Compound; Symmetry; Theory; Δn(589 nm)
Rb2PuO4(O2); Immm, no. 71; ML-r2SCAN shifted to the HSE06 gap; 0.32
Fr2KNp2O7; P-31m, no. 162; ML-r2SCAN shifted to the HSE06 gap; 0.053